Machine-learning estimates, not calculations

crystal; case; functional; remark; transition level above valence band (0/-1) [eV]
monoclinic HfO2; complex of Nb substituting for Hf and a Li_i interstitial; ML-estimated HSE06; shallow levels aren't counted; 5.6